Output of a DFT surrogate for materials that may not exist (not simulated directly)

calcium molybdenum oxide Ca$_{3}$MoO$_{5}$ (Cmcm, no. 63)
functional: ML-r2SCAN+U
conduction-band effective mass: 2.6 m_e

Mg-Zn-In-Sn compound Mg$_{4}$ZnIn$_{8}$Sn$_{4}$ (C2/m, no. 12)
functional: ML-r²SCAN
plasma energy: 6.3 eV

Al0.9375Ga0.0625As/AlP on AlAs(001)
functional: ML-HSE06 with spin–orbit coupling
remark: this method failed a lab check
VBO (Al$_{0.9375}$Ga$_{0.0625}$As relative to AlP): 0.4 eV

a-Al$_{0.6}$Sn$_{0.4}$O$_{1.7}$/InGaAs$_{2}$ heterojunction
functional: ML-r2SCAN with hybrid band edges
remark: a learned potential made the glass; this method failed a lab check
conduction-band offset ΔE$_{c}$ (barrier for electrons): 0.9 eV

Se$_{47}$Si$_{34}$As$_{19}$ glass
functional: ML-r2SCAN+rVV10
remark: a learned potential made the glass
formation energy relative to the pure elements: -0.2 eV/atom

niobium pentoxide (001) [C2/c] on RbLuS$_{2}$ (0001) [R$\bar{3}$m]
functional: ML-r2SCAN+rVV10 with HSE06 band edges
VBO (Nb$_{2}$O$_{5}$ relative to RbLuS$_{2}$): -3.4 eV

GaW2Al (Cmcm), (001) surface
functional: an ML model of the study of adsorption in HSE06 (starting from r2SCAN's structures)
energy of sulfur adsorption with the Heyd–Scuseria–Ernzerhof (HSE06) functional: -2.3 eV

Te$_{41}$Sb$_{27}$Ga$_{22}$Si$_{10}$ glass
functional: ML-r2SCAN+D3
remark: a learned potential made the glass
predicted band gap excluding tail states: 1.2 eV